| crystal | symmetry | method | interband imaginary permittivity ε″ at 0.75 eV |
|---|---|---|---|
| tetragonal AsGa2Te | I-42d | ML-r2SCAN+rVV10 | 6 |